Machine-learning estimates, not calculations

formula  space group  system  functional  remark  result
α-Al₂O₃  -  nearest-neighbor Vac_Al–C_O pair  ML-predicted HSE06  -  pairing energy for C_O³⁺ + Vac_Al²⁻ → (C_O-Vac_Al)⁺ (positive means attraction) 6.03 eV
wurtzite AlN  P63mc  As on N's site next to C on Al's site  ML-HSE06  -  pairing energy for As_N⁰ + C_Al²⁻ → (As_N-C_Al)²⁻ (positive means attraction) 2.49 eV
zinc-blende GaAs  F4̄3m  nearest-neighbor Vac_Ga–Ta_Ga pair  estimated HSE06  -  pairing energy for EF at the CBM (positive means attraction) 0.7 eV
hexagonal GaN  -  nearest-neighbor Se_N–Cd_Ga pair  surrogate HSE06  -  pairing energy for Cd_Ga⁰ + Se_N⁺ → (Cd_Ga-Se_N)⁺ (positive means attraction) 0.24 eV
2H-WSe₂  -  nearest-neighbor Si_W–Re_W pair  estimated HSE06  -  pairing energy for neutral pair from neutral constituents (positive means attraction) 1.02 eV
ZnTe  F4̄3m  diffusion of interstitial H, zinc-blende, q = -1  ML-r2SCAN  -  migration barrier 0.85 eV
baddeleyite (ZrO₂)  -  nearest-neighbor Sc_Zr–Ba_Zr pair  ML-HSE06  -  pairing energy for Ba_Zr²⁻ + Sc_Zr⁻ → (Ba_Zr-Sc_Zr)³⁻ (positive means attraction) -0.16 eV
ferroelectric orthorhombic HfO₂  -  nearest-neighbor W_Hf–As_O pair  ML-estimated HSE06  -  pairing energy for Fermi level at the host's own trapped hole's level (positive means attraction) -2.34 eV
4H-SiC  P6₃mc  nearest-neighbor Sn_Si–Si_C pair  estimated HSE06  shallow levels aren't counted  ε(+/0) − Ev 0.58 eV
ordered Hf₀.₅Zr₀.₅O₂  Pc  nearest-neighbor Cuᵢ–Ta_Zr pair, ordered alloy phase  ML-HSE06  -  pairing energy for EF at the CBM (positive means attraction) 0.32 eV
MgO  Fm3̄m  nearest-neighbor F_O–As_Mg pair  ML-estimated HSE06  shallow levels aren't counted  ε(4+/3+) − Ev 1.49 eV
h-BN  -  nearest-neighbor Coᵢ–P_B pair  ML-predicted HSE06  shallow levels aren't counted  ε(+/0) − Ev 3.17 eV
diamond cubic Si  Fd-3m  S on Si's site next to interstitial Fe  ML-predicted HSE06  shallow levels aren't counted  ε(2+/+) − Ev 0.32 eV
diamond (C)  -  nearest-neighbor Cuᵢ–B_C pair  ML-estimated HSE06  shallow levels aren't counted  ε(0/−) − Ev 4.76 eV
molybdenite (MoS₂)  P6₃/mmc  nearest-neighbor W_Mo–Mg_Mo pair  estimated HSE06  shallow levels aren't counted  ε(0/−) − Ev 0.25 eV
TaC  Fm-3m  Lu migration by the vacancy mechanism, rock-salt, on C's site, paired with a vacancy of C  ML-r2SCAN  -  migration barrier 4.34 eV
wurtzite BeO  P6₃mc  nearest-neighbor Zr_Be–Br_O pair  estimated HSE06  shallow levels aren't counted  ε(3+/+) − Ev 5.06 eV
alpha-quartz SiO2  P3221  Sn on Si's site next to interstitial vanadium (V, which isn't a vacancy)  surrogate HSE06  -  pairing energy for Sn_Si⁰ + vanadiumᵢ²⁺ → (Sn_Si-vanadiumᵢ)²⁺ (positive means attraction) 0.33 eV
ZnSe  F4̄3m  vacancy-assisted diffusion of substitutional Y on Zn sites, zinc-blende, q = -1  ML-r2SCAN  -  migration barrier 1.65 eV
β-Ga2O3  C2/m  Al on Ga's site next to interstitial Co  surrogate HSE06  -  pairing energy for neutral pair from neutral constituents (positive means attraction) -0.04 eV
zinc-blende InP  F4̄3m  nearest-neighbor O_P–Ba_In pair  ML-HSE06  -  pairing energy for neutral pair from neutral constituents (positive means attraction) 2.35 eV
zinc-blende CdTe  F4̄3m  nearest-neighbor Kᵢ–As_Te pair  ML-estimated HSE06  -  pairing energy for EF at the VBM (positive means attraction) 0.11 eV
HfSiO4  I41/amd  B on Si's site next to Be on Si's site  ML-predicted HSE06  -  pairing energy for B_Si⁻ + Be_Si⁻ → (B_Si-Be_Si)²⁻ (positive means attraction) 0.12 eV